Machine-learning estimates, not calculations

Ta3N5(011) (pseudobrookite structure) with a La(001) overlayer by ML-predicted r²SCAN+rVV10 (remark: this method failed its lab check) -> work of separation 2.5 J/m2